Compound & Space group & Case & Functional & Remark & Ionization potential [eV] \\
\hline
BaGeRuO5 & C2/c & (11-1) surface, from the bulk band edges & ML-r2SCAN & - & 4.55 \\
Ca7MgSn4P10O38 & C2/c & (11-1) surface, from the bulk band edges & ML-r2SCAN & - & 6.23 \\
GeO & Pnma & (001) surface, from the bulk band edges & ML-HSE06 & - & 5.33 \\
cesium nickel hexacyanoferrate(II) (Cs2NiFe(CN)6) & No. 225 & (210) facet, from the bulk band edges & ML-r2SCAN & - & 6.21 \\
KSrMg2(BO3)2F & P-31c & (0001) surface, from the bulk band edges & ML-r2SCAN & - & 4.86 \\
Ca2BiFeO6 & I4/m & (101) surface, from the bulk band edges & ML-HSE06 & - & 5.45 \\
Cd3Hg2S5 & I-4m2 & (1110) surface, from the bulk band edges & ML-r2SCAN+rVV10 & - & 5.96 \\
zinc titanium nitride (ZnTiN2) & No. 166 & (11-26) facet, from the bulk band edges & ML-HSE06 & - & 5.11 \\
Al4ZnO7 & No. 15 & (010) facet, from the bulk band edges & ML-HSE06 & - & 8.72 \\
CrFeLi2O4 & No. 119 & (100) facet, from the bulk band edges & ML-HSE06 & - & 5.38 \\
LiVO2F2 & P21/c & (11-2) surface, from the bulk band edges & ML-HSE06 & - & 9.66 \\
ErTlS2 & No. 166 & (0001) facet, from the bulk band edges & ML-r2SCAN+rVV10 & 4f levels left out & 3.95 \\